Surrogate-model predictions

monoclinic HfO2, interstitial F next to interstitial Ni by ML-estimated HSE06 (remark: shallow levels aren't counted) => thermodynamic charge transition level (-2/-3) from the valence band 5.6 eV
diamond, Sc_C with a neighbouring V_C in charge state -2 by estimated r2SCAN => migration barrier 8.45 eV
zinc-blende GaAs [F-43m], F interstitial as a nearest neighbour of Cu occupying one Ga site by ML-predicted HSE06 => binding energy (positive if they attract) (Cu_Ga(-1) + F_i(+1) → Cu_Ga–F_i(0)) 0.58 eV
zinc-blende CdTe [F-43m], Ca on Cd's site next to Si on Cd's site by estimated HSE06 (remark: shallow levels aren't counted) => +2/0 thermodynamic level (from VBM) 1.31 eV
α-GaN, Cl atom at an interstitial site paired with a Cl interstitial by ML-HSE06 => binding energy (positive if they attract) (Cl_i(-1) + Cl_i(0) → Cl_i–Cl_i(-1)) 0.91 eV
zinc-blende GaP [F-43m], Cd_Ga-N_i complex by surrogate HSE06 (remark: shallow levels aren't counted) => transition level for -1/-2 relative to the VBM 1.63 eV
beta-Ga₂O₃ [C2/m, monoclinic], defect pair of an interstitial vanadium atom and a substitutional nickel impurity at the gallium site by ML-HSE06 (remark: shallow levels aren't counted) => transition level below conduction band (+2/+1) 1.77 eV
rutile TiO2 [P42/mnm], Mo on Ti's site next to interstitial Mn by ML-predicted HSE06 (remark: shallow levels aren't counted) => transition level above valence band (+1/0) 2.92 eV